Learned estimates of DFT results (not calculations)

ML-r2SCAN meta-GGA gives the (101̄0) face of rhombohedral Ga₂(TeO₃)₃·3H₂O in R3c (from the bulk band edges) an ionization potential of 7.33 eV. ML-HSE06 hybrid DFT predicts that the (1 0 0) face of orthorhombic SnRbPS₄ in Pna2₁ (from the bulk band edges) has an ionization potential of 5.37 eV.